Machine-learning estimates, not calculations

When the cubic Fe(110)/TaN(10-10) (P-62m) interface is calculated with ML-estimated r2SCAN+rVV10, the work of separation W_sep is 4.12 J/m². When the tetragonal In(001)/hexagonal Ru7B3(10-10) interface is calculated with ML-estimated r2SCAN+rVV10, the work of separation W_sep is 2.83 J/m². We ran ML-estimated r2SCAN+rVV10 on the orthorhombic PtSi(100)/trigonal Ta2C(10-10) interface and found that its work of separation W_sep is 4.72 J/m². We ran ML-estimated r2SCAN+rVV10 on the orthorhombic ScGe2(010)/cubic SrTiO3(100) interface (remark: this method failed a lab check: work of separation) and found that its work of separation W_sep is 2.52 J/m². When a CuPd(110) coating on Fe2P-type Pd2Si(10−11) is calculated with ML-estimated r2SCAN+rVV10 (remark: this method has passed no lab check, and failed one on pairs that react), the work of separation W_sep is 3.1 J/m². When the monoclinic TaON(100)/tetragonal OsAl2(001) interface is calculated with ML-estimated r2SCAN+rVV10, the work of separation W_sep is 2.45 J/m². When the trigonal CaMg2N2(10-11)/orthorhombic BaI2(001) interface is calculated with ML-estimated r2SCAN+rVV10, the work of separation W_sep is 0.36 J/m². We ran ML-estimated r2SCAN+rVV10 on the cubic InTe(111)/cubic Sr3SnO(100) interface and found that its work of separation W_sep is 1.57 J/m².